Surrogate-model predictions

At the ML-estimated HSE06 level, the As_Ga substitutional defect and the Y-on-Ga substitution side by side in zinc-blende GaAs (remark: shallow levels aren't counted) shows a transition level below conduction band (+2/+1) of 0.87 eV.
According to ML-estimated HSE06, the B_Hf-Mg_Hf pair in Hf0.5Zr0.5O2 in hafnia's polar orthorhombic form, with Hf and Zr in alternate (001) planes has a fixed-charge binding energy for B_Hf(-3) + Mg_Hf(-2) → B_Hf–Mg_Hf(-5) of -0.46 eV.
According to ML-predicted HSE06, the H_i defect paired with one Mn atom in an interstitial position at nearest-neighbour distance in β-Si3N4 has a binding energy of the pair in charge state +1 of 1.17 eV.
At the ML-estimated HSE06 level, P substituting for N next to an extra, interstitial Mn atom in wurtzite GaN shows a pair binding energy at total charge +3 of 0.46 eV.